Surrogate-model predictions

estimated HSE gives a Na–vacancy defect pair (Na_i–V_Hf) in monoclinic HfO2 (remark: shallow levels aren't counted) a transition level (3−/−) above Ev of 1.82 eV.